Surrogate-model predictions:

Task: estimate the ML-hybrid DFT (HSE06) result for an As interstitial (As_i) in InAl7As8 (space group F-43m) (remark: further charges may be stable).
Answer: transition level above valence band (+1/0) 0.86 eV

Task: estimate the ML-hybrid DFT (HSE06) result for a Zr-on-Y substitution (Zr_Y) in BaYAgSe3 (space group Cmcm) (remark: further charges may be stable).
Answer: transition level above valence band (+1/0) 1.55 eV

Task: estimate the ML-r2SCAN with HSE06 band edges result for a La-on-Sr substitution (La_Sr) in Sr3Ta6Si4O26 (space group P-62m) (remark: further charges may be stable).
Answer: transition level above valence band (+1/0) 4.67 eV

Q: What does ML-r2SCAN+rVV10 with HSE06 band edges give for a Ba-on-Cs substitution (Ba_Cs) in CsThSbTe (space group R3m) (remark: further charges may be stable)?
A: The transition level above valence band (+1/0) is 1.29 eV.

Q: What does ML-r2SCAN with HSE06 band edges give for a Cl-on-O substitution (Cl_O) in NaUAg3O5 (space group P4/n) (remark: further charges may be stable)?
A: The transition level above valence band (+1/0) is 1.53 eV.

Task: estimate the ML-r2SCAN+rVV10 with HSE06 band edges result for an Al-on-Mg substitution (Al_Mg) in Bi2MgSe4 (space group R-3m) (remark: further charges may be stable).
Answer: transition level above valence band (+1/0) 1.19 eV

Task: estimate the ML-r2SCAN+rVV10 with HSE06 band edges result for a Br-on-Se substitution (Br_Se) in Sc4Bi2Se9 (space group I212121) (remark: further charges may be stable).
Answer: transition level above valence band (+1/0) 1.57 eV

Task: estimate the ML-DD-RSH-CAM result for an Ir vacancy defect (Vac_Ir) in CaIr4In2Ge4 (space group I-42m) (remark: further charges may be stable).
Answer: transition level above valence band (+1/0) 0.25 eV

Q: What does ML-r2SCAN with HSE06 band edges give for an As vacancy defect (Vac_As) in Ca9AlB2As3O9 (space group P1) (remark: further charges may be stable)?
A: The transition level above valence band (+1/0) is 2.46 eV.

Task: estimate the ML-r2SCAN with HSE06 band edges result for Ta vacancy in Sr2TaN3 (space group C2/c) (remark: further charges may be stable).
Answer: transition level above valence band (+1/0) 1.81 eV

Q: What does ML-r2SCAN+rVV10 with HSE06 band edges give for a P interstitial (P_i) in Sr3ScP3 (space group Cmce) (remark: further charges may be stable)?
A: The transition level above valence band (+1/0) is 0.70 eV.

Task: estimate the ML-r2SCAN with HSE06 band edges result for an O vacancy defect (Vac_O) in Sr2TmTaO6 (space group P21/c) (remark: further charges may be stable; 4f levels left out).
Answer: transition level above valence band (+1/0) 4.45 eV